Machine-learning estimates for real and hypothetical materials

ML-r2SCAN+U gives Ca3Te2O7 (Cc) (at 300 K) a volumetric heat capacity at constant volume of 2.14 MJ/(m³ K). ML-DFT (r2SCAN) predicts that Nb7Ga8PO32 (Cm) (at 300 K) has a volumetric heat capacity at constant volume of 2.56 MJ/(m³ K). ML-r2SCAN+rVV10 gives NiNaAsS4 (P42/mnm) (at 300 K) a volumetric heat capacity at constant volume of 1.54 MJ/(m³ K). ML-r2SCAN+rVV10 gives CuMg2GaSe4 (I-42m) (at 300 K) a volumetric heat capacity at constant volume of 1.64 MJ/(m³ K). ML-DFT (r2SCAN) predicts that Sc3Rb4K2TeH13 (P-1) (at 300 K) has a volumetric heat capacity at constant volume of 1.27 MJ/(m³ K). ML-DFT (r2SCAN) gives NiGeTeO6 (C2/c) (at 300 K) a volumetric heat capacity at constant volume of 2.76 MJ/(m³ K). ML-DFT (r2SCAN) gives TiSr2OF6 (Cc) (at 300 K) a volumetric heat capacity at constant volume of 2.52 MJ/(m³ K). ML-r2SCAN+U gives KPuVN3O13 (C222) (at 300 K) a volumetric heat capacity at constant volume of 1.84 MJ/(m³ K). ML-r2SCAN+rVV10 gives Mg4SrSe5 (C2/m) (at 300 K) a volumetric heat capacity at constant volume of 1.75 MJ/(m³ K). ML-r2SCAN+rVV10 gives ZnMg3Sr2P4 (C2/m) (at 300 K) a volumetric heat capacity at constant volume of 1.69 MJ/(m³ K). ML-DFT (r2SCAN) predicts that Sr2Ge3O8 (C2/m) (at 300 K) has a volumetric heat capacity at constant volume of 2.45 MJ/(m³ K). ML-DFT (r2SCAN) predicts that Mg5Si2O12S (Pna21) (at 300 K) has a volumetric heat capacity at constant volume of 2.47 MJ/(m³ K). ML-DFT (r2SCAN) gives B6Sb2O9 (C2/m) (at 300 K) a volumetric heat capacity at constant volume of 1.60 MJ/(m³ K). ML-DFT (r2SCAN) gives Ca3Sc6GaAgO14 (P-1) (at 300 K) a volumetric heat capacity at constant volume of 2.60 MJ/(m³ K). ML-DFT (r2SCAN) predicts that Mg3TeO6 (R-3) (at 300 K) has a volumetric heat capacity at constant volume of 2.75 MJ/(m³ K). ML-DFT (r2SCAN) gives PbLi2S2 (P-3m1) (at 300 K) a volumetric heat capacity at constant volume of 1.92 MJ/(m³ K). ML-DFT (r2SCAN) predicts that SrPtIrO6 (P312) (at 300 K) has a volumetric heat capacity at constant volume of 2.24 MJ/(m³ K). ML-r2SCAN+rVV10 gives BiOCl (Pmmn) (at 300 K) a volumetric heat capacity at constant volume of 1.80 MJ/(m³ K). ML-DFT (r2SCAN) predicts that BeBi2Se4 (C2/m) (at 300 K) has a volumetric heat capacity at constant volume of 1.46 MJ/(m³ K). ML-DFT (r2SCAN) gives K3VO8Si (Cm) (at 300 K) a volumetric heat capacity at constant volume of 2.01 MJ/(m³ K). ML-DFT (r2SCAN) predicts that LaKGeO4 (P4/nmm) (at 300 K) has a volumetric heat capacity at constant volume of 2.31 MJ/(m³ K). ML-r2SCAN+U predicts that FeCuBaO3 (Cmc21) (at 300 K) has a volumetric heat capacity at constant volume of 2.20 MJ/(m³ K). ML-DFT (r2SCAN) predicts that YAsS2O2 (P2/c) (at 300 K) has a volumetric heat capacity at constant volume of 1.91 MJ/(m³ K). ML-DFT (r2SCAN) predicts that Na2CN2 (I4/mmm) (at 300 K) has a volumetric heat capacity at constant volume of 2.25 MJ/(m³ K). ML-DFT (r2SCAN) gives La2As4O9 (P-1) (at 300 K) a volumetric heat capacity at constant volume of 1.97 MJ/(m³ K). ML-r2SCAN+rVV10 predicts that Ga6Sr3Ge2Sb12Te26S6 (Cccm) (at 300 K) has a volumetric heat capacity at constant volume of 1.26 MJ/(m³ K). ML-DFT (r2SCAN) predicts that Sr2CuAs2O8 (C2/m) (at 300 K) has a volumetric heat capacity at constant volume of 2.06 MJ/(m³ K). ML-r2SCAN+U predicts that Rb3MgO3 (P21/c) (at 300 K) has a volumetric heat capacity at constant volume of 1.80 MJ/(m³ K). ML-DFT (r2SCAN) gives W2ZnLa2Sr2O12 (R-3) (at 300 K) a volumetric heat capacity at constant volume of 2.51 MJ/(m³ K). ML-DFT (r2SCAN) predicts that TiCaF6 (R-3) (at 300 K) has a volumetric heat capacity at constant volume of 2.18 MJ/(m³ K). ML-DFT (r2SCAN) predicts that LiCs3SiAs2O8 (Cmce) (at 300 K) has a volumetric heat capacity at constant volume of 1.66 MJ/(m³ K).